Crystal, Theory, Mass density ρ_m [g/cc]
amorphous La67As30Ta3 oxide, an ML model of a learned potential, 5.60
amorphous As₂₅Sb₂₂Ga₁₇S₃₆, an ML model of a learned potential, 4.47